Surrogate-model predictions

| Formula | Symmetry | Case | Functional | Remark | Result |
|---|---|---|---|---|---|
| monoclinic zirconium dioxide | P2_1/c, #14 | (Al_Zr + O_i) complex | estimated HSE06 | - | binding energy (positive if they attract) (Al_Zr(-1) + O_i(+1) → Al_Zr–O_i(0)) 1.13 eV |
| θ-aluminum oxide | C2/m, #12 | C_i migration, q = +2 | ML-estimated r2SCAN | - | migration barrier 1.2 eV |
| aluminum nitride | - | (Mn_Al + Y_Al) complex | ML-predicted HSE06 | shallow levels aren't counted | transition level above valence band (+1/0) 1.33 eV |
| 3C-silicon carbide | F-43m, #216 | Cr_i migration, q = +2 | ML-HSE06 | - | migration barrier 3.19 eV |
| monoclinic HfO2 | P21/c | Si on O's site next to interstitial H | surrogate HSE06 | - | binding energy (positive if they attract) (Fermi level at the conduction band's bottom) 0.11 eV |
| α-quartz SiO2 | P3221 | interstitial Cr next to interstitial O | surrogate HSE06 | - | binding energy (positive if they attract) (Cr_i(+1) + O_i(-2) → Cr_i–O_i(-1)) 3.39 eV |
| 2H-tungsten diselenide | P6_3/mmc, #194 | (Al_W + P_Se) complex | surrogate HSE06 | - | binding energy (positive if they attract) (Al_W(0) + P_Se(0) → Al_W–P_Se(0)) 0.52 eV |
| gallium arsenide | - | (C_As + P_Ga) complex | ML-estimated HSE06 | - | binding energy (positive if they attract) (Fermi level at mid-gap) 0.71 eV |
| hexagonal lanthana | - | (Co_i + H_i) complex | ML-estimated HSE06 | shallow levels aren't counted | transition level above valence band (+4/+3) 1.31 eV |
| β-Ga2O3 | C2/m | P on Ga's site next to interstitial Mn | estimated HSE06 | - | binding energy (positive if they attract) (between neutral defects) 0.84 eV |
| germanium | - | Hf_i migration, q = +2 | surrogate HSE06 | - | migration barrier 1.6 eV |
| silicon | - | (Ag_Si + Bi_Si) complex | surrogate HSE06 | - | binding energy (positive if they attract) (Fermi level at the valence band's top) 0.22 eV |
| monoclinic HZO | Pc, #7 | (La_Zr + Sc_Zr) complex, alloy in an ordered configuration | ML-HSE06 | - | binding energy (positive if they attract) (La_Zr(0) + Sc_Zr(0) → La_Zr–Sc_Zr(0)) 0.99 eV |
| CaF2 | Fm-3m | interstitial Cr next to interstitial Ni | ML-HSE06 | shallow levels aren't counted | transition level above valence band (+3/+2) 3.54 eV |
| alpha-quartz GeO2 | P3121 | C on O's site next to N on O's site | ML-estimated HSE06 | - | binding energy (positive if they attract) (C_O(+2) + N_O(+2) → C_O–N_O(+4)) 1.46 eV |
| C | Fd-3m | interstitial F next to interstitial O | ML-HSE06 | - | binding energy (positive if they attract) (F_i(-1) + O_i(-2) → F_i–O_i(-3)) -0.57 eV |
| bixbyite In2O3 | Ia-3 | Ca on In's site next to Na on In's site | ML-HSE06 | - | binding energy (positive if they attract) (Ca_In(-1) + Na_In(-1) → Ca_In–Na_In(-2)) 0.05 eV |
| zinc selenide | - | (C_Se + V_Se) complex | surrogate HSE06 | shallow levels aren't counted | transition level below conduction band (+1/0) 1.94 eV |
| rhombohedral yttrium oxyfluoride | R-3m, #166 | Br_i migration, q = +1 | ML-r2SCAN | - | migration barrier 1.1 eV |